compound & method & remark & estimated optical gap E_opt from Tauc extrapolation [eV] \\
\hline
amorphous Mg13W8La59S20 & ML-r2SCAN with HSE06's shift & a learned potential made the glass; this method failed a lab check & 2.3 \\